Every entry in this file is a machine-learned estimate of what the listed functional would return, not a calculated or measured result. Some random noise has been added.

For the nearest-neighbour pair of a single Ta interstitial and Ba occupying one Ge site in SiGe, ordered as zinc blende (the real alloy is random) (remark: all defects neutral), we find the ML-predicted HSE06 pairwise binding energy to be 2.7 eV.
Note on the vacancy-centred Mg3GaV cluster in Si: total association energy (energy released when the vacancy and all dopants come together, all species neutral) with ML-predicted HSE06 is about 6.1 eV.
Note that the ML-predicted HSE06 binding energy (drop in energy from two distant neutral defects to one neutral pair) for a complex of the Cr_Si substitutional defect and interstitial C at nearest-neighbour separation in SiGe, ordered as zinc blende (the real alloy is random) is about 2.7 eV.
Applied to a complex of a substitutional Al atom and Si occupying one Ge site at nearest-neighbour separation in germanium, ML-predicted HSE06 gives the neutral binding energy (referenced to the two isolated neutral defects, positive if pairing is favoured) as 0.07 eV.
For a single Ga3AlV defect in Si, ML-predicted HSE06 gives the cluster binding energy (isolated neutral vacancy and dopants minus the neutral cluster) as 5.05 eV.
Based on ML-predicted HSE06, the defect-pair binding energy for a defect pair in SiGe, ordered as zinc blende (the real alloy is random) with Zr substituting for Si next to Se at a site normally held by Ge (remark: all defects neutral) is estimated at about 1.4 eV.
Entry for silicon with interstitial Pd sitting right next to an extra Pd atom between lattice sites: ML-predicted HSE06 neutral-state binding energy = 1.4 eV.
If ML-predicted HSE06 is used for Bi substituting for Ge directly beside an extra Mn atom between lattice sites in SiGe (F-43m) (remark: all defects neutral), the resulting binding energy is 0.6 eV.
System: germanium containing one S atom in an interstitial position attached to a complex of one vacancy and one C on adjoining lattice sites (remark: all defects neutral); functional: ML-predicted HSE06; interstitial-to-cluster binding energy: about 3.7 eV.
The ML-predicted HSE06 prediction for the neutral complex binding energy of SiGe with the H_i defect sitting right next to B occupying one Si site is 2.1 eV.
